According to ML-HSE06 hybrid DFT, La1 N1 Sn1 Ti1 [Cmcm] has an estimated bandgap of 0.00 eV. According to ML-HSE06 hybrid DFT, Ca2ZrO4 [P4122] has an estimated bandgap of 5.96 eV. According to ML-DD-RSH-CAM, In2 Nd3 O9 Sc1 [Pccm] (remark: 4f levels left out) has an estimated bandgap of 5.92 eV. According to ML-G0W0 with spin-orbit coupling, Mo1 N6 Zr3 [Cmc21] has an estimated bandgap of 2.38 eV.